Surrogate-model predictions

Crystal & Functional & Remark & Result \\
\hline
L12 ThRh3(100) grown on orthorhombic Ba5Sb4(100) & ML-predicted r2SCAN+rVV10 & this method failed a lab check: work of separation & work of separation (WoS) 2.9 J/m² \\
cubic CoSi(110) grown on orthorhombic IrSi(101) & ML-predicted r2SCAN+rVV10 & - & work of separation (WoS) 3.3 J/m² \\
bcc Mo(100) grown on L12 NbRh3(100) & ML-predicted r2SCAN+rVV10 & - & work of separation (WoS) 5 J/m² \\
rock-salt HgPo(110) grown on monoclinic CuAl(11-2) & ML-predicted r2SCAN+rVV10 & - & work of separation (WoS) 1.8 J/m² \\
monoclinic As2S3(010) grown on tetragonal TlInTe2(110) & ML-predicted r2SCAN+rVV10 & - & work of separation (WoS) 0.3 J/m² \\
Sn(100) on KCl(110) (rock salt structure) & ML-predicted r2SCAN+rVV10 & this method failed a lab check: a work of adhesion's change between two substrates & interfacial cleavage energy 0.3 J/m² \\
cubic YZn(110) grown on monoclinic Ta2O5(100) & ML-predicted r2SCAN+rVV10 & this method failed a lab check: work of separation & work of separation (WoS) 1.8 J/m² \\
cubic Mg3NF3(100) grown on cubic RbAu(110) & ML-predicted r2SCAN+rVV10 & - & work of separation (WoS) 0.4 J/m² \\
cubic MgAg(100) grown on FeB-type ZrGe(010) & ML-predicted r2SCAN+rVV10 & - & work of separation (WoS) 1.9 J/m² \\
hexagonal MoN(11-20) grown on pyroxene-type BiGaO3(010) & ML-predicted r2SCAN+rVV10 & this method failed a lab check: work of separation & work of separation (WoS) 1.5 J/m² \\
cubic BaSe(100) grown on chalcopyrite CaGeN2(001) & ML-predicted r2SCAN+rVV10 & - & work of separation (WoS) 0.8 J/m² \\
Pm-3m TlBr(110) on Immm K2PtS2(011) & ML-predicted r2SCAN+rVV10 & - & work of separation (WoS) 0.4 J/m² \\
orthorhombic TiSi(001) grown on ε-GaSe(0001) & ML-predicted r2SCAN+rVV10 & this method failed a lab check: work of separation & work of separation (WoS) 0.7 J/m² \\
TaN(10-10) (P-62m) grown on tetragonal Nb3B2(100) & ML-predicted r2SCAN+rVV10 & - & work of separation (WoS) 4.9 J/m² \\
rhombohedral Al6Ge5(10-11) grown on tetragonal Ba3SiO5(110) & ML-predicted r2SCAN+rVV10 & - & work of separation (WoS) 1.9 J/m² \\
Fm-3m Pt(111) on Pm-3m TbHg(110) & ML-predicted r2SCAN+rVV10 & - & work of separation (WoS) 4.1 J/m² \\